Estimated by a model fitted to DFT

* wurtzite GaN, O_N-As_Ga associate: ML-HSE (remark: shallow levels aren't counted) transition level (3+/+) above Ev 1.29 eV
* 4H-SiC, P_i diffusion, charge state +1: estimated r²SCAN migration barrier 1.73 eV
* monoclinic HfO2 [P21/c], S on O's site next to Y on Hf's site: ML-estimated HSE Eb (neutral pair from neutral constituents, energy cost of separating the pair) 1.61 eV
* baddeleyite (ZrO2), Cu_i-Sr_Zr associate: surrogate HSE Eb (Fermi energy at mid-gap, energy cost of separating the pair) 0.82 eV